Properties predicted by machine learning

[ML-r2SCAN+rVV10] film of tetragonal Zn3P2(100) on cubic Mg2Sn(111), lattice match 2 (remark: this method failed a lab check): work of interfacial separation = 0.94 J/m2
[ML-r2SCAN+rVV10] Al7H3 glass (density 1.948 g/cm³) (remark: a learned potential made the glass): energy of formation from the elements = 0.02 eV/atom
[ML-DFT (r2SCAN)] Ba3Ca2 in Cmcm, (150) surface: vacuum work function = 2.42 eV
[ML-r2SCAN+rVV10] amorphous Nb48Ta24Ti20Ba8 oxide (remark: a learned potential made the glass): energy of formation from the elements = -3.03 eV/atom
[an ML model of the study of a defect (r2SCAN+rVV10, against HSE06's band edges)] As2Te2O in #166, F_i defect (remark: further charges may be stable): defect formation energy at mid-gap under the most favorable growth conditions = 0.91 eV
[ML-r2SCAN+rVV10] TiC(100)–ML BiOCl interface: energy per unit area to separate the interface into unrelaxed slabs = 0.33 J/m2
[ML-DFT (r2SCAN)] Ba4InFeO7 in #194: average linear thermal expansion coefficient at 300 K = 12.4 10⁻⁶/K
[an ML model of a dielectric-dependent hybrid + spin-orbit coupling] CaSnO3/LaScO3 heterostructure, coherently strained to (001)-oriented K0.5Na0.5NbO3 (remark: this method failed a lab check): conduction band offset of LaScO3 with respect to CaSnO3 = 2.15 eV